Sr6Zn2Bi (Immm, No. 71)
functional: ML-DFT-r2SCAN
predicted band gap: 0.00 eV

(C3Li5ON2)(NO3) (Cc, No. 9)
functional: ML-r²SCAN+rVV10
hole mass: 10.5 m_e

AgIr on top of a-HfO2
functional: ML-DFT-r2SCAN
remark: a learned potential made the glass; this method failed a lab check
effective work function: 4.10 eV

Al3O (P-31m, No. 162), (2-1-11) slab
functional: ML-DFT-r2SCAN
surface energy: 0.71 J/m²

ordered Mg0.5Cd0.5I2 (I41/a, No. 88)
functional: ML-r²SCAN+rVV10
shear modulus: 5.2 GPa

Y8Ni3Ru2S3 (P1, No. 1), (1-10) slab
functional: ML-DFT-r2SCAN
surface energy: 1.01 J/m²

BeCo on InGaAs2(110)
functional: ML-DFT-r2SCAN
interface energy: 1.14 J/m²

Nb7In3C9 (Ibam, No. 72)
functional: ML-DFT-r2SCAN
bulk modulus: 193 GPa

U4N2S (Cmcm, No. 63)
functional: ML-DFT-r2SCAN
bulk modulus: 129 GPa

interface between TiN(001) and scheelite-structured SrMoO4(001)
functional: ML-r²SCAN+rVV10 with HSE06 band edges
electron barrier: 0.44 eV

LiHfAgSe3 (P212121, No. 19), (101) slab, from the bulk band edges
functional: ML-DFT-r2SCAN
ionization energy: 5.36 eV

RuIr on top of a-ZrO2
functional: ML-DFT-r2SCAN
remark: a learned potential made the glass
unrelaxed work of separation: 2.17 J/m²

interface of In0.25Al0.4375Ga0.3125N with AlGaN (Al content 37.5%), pseudomorphic on GaN(0001)
functional: ML-HSE06 + spin-orbit coupling
remark: this method failed a lab check
electron barrier from the first layer into the second: 0.66 eV

interface of GaN0.25Sb0.75 with InAlAs (In content 31.25%), pseudomorphic on InP(001)
functional: ML-HSE06 + spin-orbit coupling
remark: this method failed a lab check
electron barrier from the first layer into the second: 0.11 eV

Ba3Mn9Co (P63/mmc, No. 194)
functional: ML-DFT-r2SCAN
mean linear thermal expansion at 300 K: 17.7 ppm/K

amorphous Si90Sc10 oxynitride with 18% N
functional: ML-DFT-HSE06
remark: a learned potential made the glass
predicted gap with tail states: 4.66 eV

CuAl/ZnO(10-10) stack
functional: ML-r²SCAN with HSE06 band edges
remark: this method failed a lab check
electron barrier: -0.35 eV

Co3Re2NiB12 (P4/nmm, No. 129), (102) slab
functional: ML-DFT-r2SCAN
adsorption energy of C by r2SCAN: 2.05 eV

ordered CaSmGa0.75Al0.25O4 (P4mm, No. 99)
functional: ML-rev-vdW-DF2
formation energy: -3.00 eV per atom

N in the Ta matrix (T = 750 K)
functional: ML-DFT-r2SCAN
free energy of segregation to grain boundaries: -1.25 eV

C6H9Cl3O3 (P21, No. 4), O_i center, in the growth regime where the defect forms most readily
functional: ML-r²SCAN with HSE06 band edges
remark: further charges may be stable
formation energy with Fermi level in mid gap: 1.90 eV

R-3 ZnPtF6(01-12) on P-43m Cu3TaSe4(100)
functional: ML-r²SCAN+rVV10 with HSE06 band edges
valence offset (film less substrate): -3.23 eV

a-Ga0.7Sn0.3O1.65/GaN insulator-semiconductor interface
functional: ML-r²SCAN with hybrid band edges
remark: a learned potential made the glass; this method failed a lab check
electron barrier: -0.53 eV

Li2CoCrS4 (C2/m, No. 12), (101) slab
functional: ML-DFT-r2SCAN
surface energy: 0.62 J/m²

Ca3Sc3Ga9Sn4Au9 (Pmmm, No. 47), V_Ga[0] center, Ga-rich chemical potentials
functional: ML-DFT-r2SCAN
formation energy: 0.85 eV

Ni2TeMoO8 (I41md, No. 109)
functional: ML-DFT-r2SCAN
bulk modulus: 148 GPa

SnS2 (P63mc, No. 186), Ti_Sn center
functional: an ML model of the study of a defect (r²SCAN+rVV10, against HSE06's band edges)
remark: further charges may be stable
defect's formation energy in mid-gap, under the growth that favours it: 0.57 eV

FrRbKAs (F-43m, No. 216)
functional: ML-DFT-HSE06
predicted band gap: 0.99 eV

K4Li2Co2Te4S (P-1), (001) surface, from the bulk band edges
functional: ML-DFT-HSE06
ionization energy: 3.71 eV

Sc8GaC4 (I4/m, No. 87)
functional: ML-DFT-r2SCAN
plasma frequency: 1.97 eV

Mn8V2In2Ga2C5 (P-6m2, No. 187)
functional: ML-DFT-r2SCAN
plasma frequency: 2.24 eV

HfTiVS (P-6c2), (0001) surface
functional: ML-DFT-r2SCAN
work function: 4.47 eV